Estimates from a network trained on simulations for known or invented materials

ML-DFT-r2SCAN run on CoC2PO4NH6 (space group P-1) finished: m_h* = 20.2 m₀
ML-GW (G₀W₀@r2SCAN) run on In3SbS4 (space group #160) finished: predicted VBM–CBM gap = 1.40 eV
ML-DFT-r2SCAN run on K4NbZn2Bi8Sb7O38 (space group P-1) finished: m_h* = 5.8 m₀
ML-DFT-r2SCAN run on ZnInAlO4 (space group P2/m), (201) surface finished: VBM depth below vacuum = 6.27 eV
ML-r2SCAN+rVV10 with HSE06 band edges run on Ru(0001) contact on IrP3(110) (remark: this method failed a lab check) finished: Φ_Bn = 1.01 eV
ML-DFT-r2SCAN run on a-Al2O3 with a crystalline HfYN2 metal gate (remark: a learned potential made the glass) finished: ideal work of separation with unrelaxed surfaces = 1.72 J/m^2
ML-DFT-r2SCAN run on InGa3Sb4 (space group #215) finished: G-modulus = 30.6 GPa
ML-r2SCAN+rVV10 with HSE06 band edges run on ZrSe2(0001) grown on CuGaO2(11-20) finished: valence band offset (film relative to the substrate) = 0.01 eV
ML-DFT-r2SCAN run on Zr4Au2C3 (space group #187), (0001) surface finished: work function φ = 3.77 eV
ML-DFT-r2SCAN run on YPt3 on an InGaAs2(001) substrate finished: interface energy = 0.31 J/m^2
ML-DFT-HSE06 run on Fe16SnSi15O48 (space group #1), (010) surface, from the bulk band edges finished: VBM depth below vacuum = 5.47 eV
ML-DFT-r2SCAN run on Sc2LaY5 (space group #38) finished: predicted VBM–CBM gap = 0.00 eV